Estimated by a model fitted to DFT

Y(0001) on Zr-ended SrZrO3(010) (orthorhombic perovskite structure) | ML-estimated r²SCAN+rVV10 (remark: this method failed a lab check: a work of adhesion's change between two substrates) | work of separation W_sep 1.88 J/m^2